These calculated values have been blurred a little, so none is exact

Crystal & System & Method & Remark & Binding energy (positive if they attract) (Al_Si(-1) + Li_i(-1) → Al_Si–Li_i(-2)) [eV] \\
\hline
α-quartz SiO$_{2}$ & aluminum–lithium complex (Al$_\text{Si}$–Li$_\text{i}$) & approximate HSE06 & some electrons of Al_Si–Li_i(-2) may be the host's own; the host may rearrange around Li_i(-1) & -0.78 \\